These calculated values have been blurred a little, so none is exact

Calculations on the 1NN complex of substitutional Te on the P site with a vacancy left by a missing P atom in 3C-GaP with approximate HSE06 (remark: Te_P–v_P can rearrange into a lower defect; v_P can rearrange into a lower defect) yield a binding energy (positive if they attract) (Fermi level at the valence band's top) of 0.11 eV.

With approximate HSE06, we obtain for a nearest-neighbor pair of Ge substituting for Zr and Ge on the Zr site in monoclinic ZrO2 a binding energy of the pair in charge state +1 of 0.25 eV.